Calculated results with some random noise added

We ran approximate HSE06 on the N-N pair (N$_{O}$–N$_{O}$) in beta-Ga$_2$O$_3$ and found that its pair binding energy for N$_{O}^{0}$ + N$_{O}^{0}$ -> (N$_{O}$-N$_{O}$)$^{0}$ (> 0 is attractive) is 2.19 eV.
We ran approximate HSE06 on the Hf-vacancy pair (Hf$_{Si}$–V$_{O}$) in alpha-quartz O$_2$Si (remark: Hf_Si–v_O(+2) may not be converged) and found that its pair binding energy for Hf$_{Si}^{0}$ + V$_{O}^{+2}$ -> (Hf$_{Si}$-V$_{O}$)$^{+2}$ (> 0 is attractive) is 1.49 eV.